Output of a DFT surrogate (not simulated directly)

[ML-r²SCAN] tetragonal Y2ScPd4Si3 in P-4m2, tetragonal: bare plasma frequency ωpl = 3.48 eV
[ML-r²SCAN] rhombohedral Zn2ScAlS5 in R3m, rhombohedral, neutral missing sulfur atom, S-rich conditions: formation energy = 2.95 eV
[ML-r²SCAN] monoclinic Cu2CdGeTeS3 in Cm, monoclinic: isotopically pure average lattice thermal conductivity at 300 K (r2SCAN, BTE) = 3.8 W/(m K)
[ML-r²SCAN] monoclinic Cr2Mn4Al3C3 in C2/c, monoclinic: bare plasma frequency ωpl = 1.73 eV
[ML-r2SCAN+rVV10] ML MoSe2 in contact with Ni(111): work of separation without relaxation = 1.24 J/m^2
[ML-r2SCAN+rVV10] ThTe2Br2 in bilayer form (remark: this method failed a lab check): interfacial work of separation = 0.229 J/m^2
[ML-HSE06 + SOC] AlAs/Zn0.4375Mg0.5625S on GaAs0.25Sb0.75(001) (remark: this method failed a lab check): valence band lineup (AlAs measured from Zn0.4375Mg0.5625S) = 1.46 eV
[an ML model of the study of a defect (r2SCAN, against HSE06's band edges, with one trapped carrier's self-interaction removed)] tetragonal Li2Ag8Pb5Mg5S20 in I-4, tetragonal, strontium replacing silver (remark: further charges may be stable): ΔEf of the defect at midgap under optimal growth conditions for its formation = 0.86 eV
[ML-r2SCAN+rVV10] monolayer WSe2 on HfSiS: work of separation without relaxation = 0.30 J/m^2
[ML-r²SCAN] Ca5Au2 on SiGe(110): interface energy = -0.14 J/m^2
[ML-r2SCAN, from the Fermi surface] LiTe3 in P21/m: average Drude plasma frequency = 5.35 eV
[ML-r2SCAN+rVV10] triclinic C28H40B2N8Ni in P-1, triclinic: conduction-band effective mass = 12.4 m_e
[ML-r2SCAN+rVV10] orthorhombic RbThTl6FeS6 in Cmcm, orthorhombic: hole effective mass mh* = 4.0 m_e
[ML-r²SCAN] monoclinic Au4GeBi2 in P21/m, monoclinic, (11-2)-oriented surface: surface energy γ = 0.47 J/m^2
[ML-r²SCAN] orthorhombic ordered Mg1.5Zn1.5Ga4 in Immm, orthorhombic: shear modulus = 19.3 GPa
[ML-r2SCAN+rVV10] K2Na4BaSr2O6 in P-3m1: hole effective mass mh* = 4.6 m_e